Source of all values: a machine-learned model estimating the named method's output, not calculations or measurements. Some random noise has been added.

The interface segregation energy (lowest-energy interface site minus semiconductor bulk site) that surrogate r2SCAN assigns to Hf at an interstitial site at the boundary between Si(001) and a film of Sc (remark: an idealized interface) is about -1.9 eV.
What does surrogate r2SCAN give for the solute segregation energy (energy with the dopant at its preferred interface site less that with it in the semiconductor) of interstitial Nb at the boundary between Ge(111) and a film of Cr3Ge (remark: an idealized interface)? -2.8 eV.
Going by surrogate r2SCAN, the segregation energy (best interface site versus semiconductor bulk, negative values favour pile-up) for the H_i defect at the boundary between Ge(111) and a film of Er5Si3 (Mn5Si3 type) (remark: an idealized interface) should be -1.6 eV.
Surrogate r2SCAN puts the segregation energy (negative when the best interface site is more stable than a site inside the semiconductor) for an interstitial Ti atom at the interface of amorphous Al2O3 on Si(001) (remark: an idealized interface; a learned potential made the glass) at -0.5 eV.
When Be on a host lattice site at the interface that Si(001) forms with Ni (remark: an idealized interface) is treated with surrogate r2SCAN, the segregation energy per dopant atom is -2.2 eV.
What does surrogate r2SCAN give for the interface segregation energy of an interface between Ni2Si and Ge(110) containing Mn at an interstitial site (remark: an idealized interface)? -2.7 eV.
According to surrogate r2SCAN, the segregation energy (negative when the best interface site is more stable than a site inside the semiconductor) for In on a host lattice site in the interfacial region of NiSi2/Ge(001) (remark: an idealized interface) equals about -0.36 eV.
In the surrogate r2SCAN description of an interface between Ag and Ge(111) containing Ga occupying one Ge site (remark: an idealized interface), the interfacial dopant segregation energy is 0.1 eV.
For one Li atom in an interstitial position where amorphous Zn0.7Zr0.3O1.3 meets Si(001) (remark: an idealized interface; a learned potential made the glass), the surrogate r2SCAN segregation energy (energy change on moving the dopant from inside the semiconductor to its most stable interface site) is about -1.28 eV.
Estimated segregation energy (minimum dopant energy over interface sites minus its energy within the semiconductor) for Al at an interstitial site at the buried interface of NiGa-covered Si(001) (remark: an idealized interface) (surrogate r2SCAN): -2.8 eV.
If you need the segregation energy for Al substituting for Si placed at the VGe2-on-SiGe(001) interface (remark: an idealized interface), surrogate r2SCAN gives about -0.62 eV.
What does surrogate r2SCAN give for the bulk-to-interface transfer energy (dopant energy at the best interface site minus that in the semiconductor) of B occupying one Ge site at the buried interface of Cr-covered Ge(001) (remark: an idealized interface)? -0.8 eV.
For the dopant segregation energy (positive if the dopant prefers the semiconductor interior to every interface site) for Ga occupying one Si site at the plane of contact between Cu2As and Si(001) (remark: an idealized interface), the surrogate r2SCAN value is -0.6 eV.
With surrogate r2SCAN, the segregation energy (minimum dopant energy over interface sites minus its energy within the semiconductor) for a substitutional P atom located at the Si(111)/Ga (α-gallium) boundary (remark: an idealized interface) is about -1.0 eV.
The segregation energy (minimum dopant energy over interface sites minus its energy within the semiconductor) for the N_Si substitutional defect at the buried interface of Ga-covered Si(111) (remark: an idealized interface), according to surrogate r2SCAN, is -1.10 eV.
According to surrogate r2SCAN, the segregation energy (negative when the best interface site is more stable than a site inside the semiconductor) for a single Pd interstitial at the interface between Pt (fcc) and SiGe(110) (remark: an idealized interface) equals about -2.01 eV.
